Estimated by a model fitted to DFT

crystal & theory & remark & W$_{sep}$ [J/m²] \\
\hline
Ni$_{2}$B(112) covered by Cr(110) & surrogate r2SCAN+rVV10 & this method has passed no lab check, and failed one on pairs that react & 4.52 \\
ScAl$_{3}$(110)/SiSe$_{2}$(110) interface & surrogate r2SCAN+rVV10 & this method failed a lab check: work of separation & 0.67 \\
HfSiO$_{4}$(100)/CuInO$_{2}$(01-12) interface & surrogate r2SCAN+rVV10 & - & 1.46 \\
Cu(110)/Gd$_{2}$BiO$_{2}$(001) interface & surrogate r2SCAN+rVV10 & - & 2.35 \\